Estimates, from a fitted model

Columns: ML-estimated bulk modulus [GPa]; ML-estimated atomic volume [Å³/atom]
Sc2SeO2 [P63/mmc] 129, 14.3
Pt3SrB 154, 16.1
Al0.03Ga0.97N [F-43m, cubic] 198, 11.5
Mg3As6O11 47.3, 14.2
Ga6Cr2Hf3 132, 16.3
PbBiNO2 83, 15.7
MgCaAsF 59, 19.1
B0.6C0.4N0.67 321, 6.4
GaScO3 197, 11.0
Fe3Ge1.4Sn0.6 110, 14.1
Ba0.2Sr2.8V2O8 75, 14.4
Er2Ce4CN6 133, 15.5
LaSi3 79, 19.6
HInCr4O8 205, 9.9
EuC6S10 15.3, 22
C0.8In0.2 106, 11.8
Er0.05Y0.95 41.4, 33
Fe3.92Al0.08O5 178, 10.1
Ba2GaRe0.92Os0.08O6 158, 13.2
Zn0.05Pd0.94Ni0.06Te2 64, 24
Er2Si4P6C 76, 18.6
Bi2FeO4 55, 15.5
NbCoSe5 45.1, 21
Mg2Mo3C0.63N0.37 166, 14.6
Mn3.7Sn0.3 109, 13.2
CeNO4 75, 12.8
TbLiGe 65, 20
Pr2Ge2O7 126, 13.5
HfB2O4.7S0.3 189, 9.9
NiRuCr 226, 12.3
NbC0.482N0.482 310, 10.8
BiKF4 [I41/a, tetragonal] 39.7, 16.6